Estimated by a model fitted to DFT

| crystal | case | method | association energy (energy released on pairing) for La_Hf′ + Na_i′ -> (La_Hf–Na_i)′′ [eV] |
|---|---|---|---|
| monoclinic hafnium(IV) oxide | Na in an interstitial position next to La replacing Hf | ML-predicted DFT-HSE06 | 0.12 |